Machine-learning estimates, not calculations

Cmcm ScGe(001) with a Fm-3m Ag(110) overlayer by estimated r²SCAN+rVV10 => work of separation 1.6 J m-2
Al-terminated Nb2AlC(0001) covered by Au(111) by estimated r²SCAN+rVV10 (remark: this method has passed no lab check, and failed one on pairs that react) => work of separation 3.4 J m-2
Pm-3m FeNi3(110) on Pm-3m PrCd(100) by estimated r²SCAN+rVV10 => work of separation 3.8 J m-2
Cmcm NaAlF4(010) with an I4/m Hf5Te4(100) overlayer by estimated r²SCAN+rVV10 (remark: this method failed a lab check: work of separation) => work of separation 0.2 J m-2